Surrogate-model predictions for real and hypothetical materials.

Calculations on the Ga0.8125In0.1875As–GaSb0.4375As0.5625 heterointerface on a (001) In0.9375Ga0.0625P substrate with ML-HSE06 + spin-orbit coupling (remark: this method failed a lab check) yield a ΔE_v (In0.1875Ga0.8125As relative to GaAs0.5625Sb0.4375) of -0.27 eV. Calculations on Na2Sr3CeMn4Cl20 [P6_3mc] with ML-r²SCAN+U+rVV10 yield a hole eff. mass of 9.9 m₀. With ML-r²SCAN+rVV10, we obtain for TaH18C28S3N9 [Pbam] a formation energy from the elements of 0.06 eV per atom. With ML-r²SCAN+rVV10, we obtain for P-4m2 InGaSb2(100) [zincblende (110)] on R3m KBrO3(11-20) (remark: this method failed a lab check) a work per unit area to separate the interface into two free surfaces of 0.34 J m⁻².